formula, space group, functional, universal anisotropy index
orthorhombic HoPtGa, Pnma, ML-r2SCAN, 1.06
orthorhombic La₄Bi₄Te₃As₂S₄, Cmmm, ML-r2SCAN+rVV10, 1.30
orthorhombic Th₆Zn₅Sn, Immm, ML-r2SCAN, 1.50
Ti5CuPt2, P-4m2, ML-r2SCAN, 0.249
AgSc2MgPt2, Aem2, ML-r2SCAN, 0.90
monoclinic SrAgGe₂O₆, C2/c, ML-r2SCAN, 1.70
Sr3MgCd4O8, P-1, ML-r2SCAN, 0.31
monoclinic VCr₂Hg₂AsCl₂O₈, P2₁/c, ML-r2SCAN+U, 1.84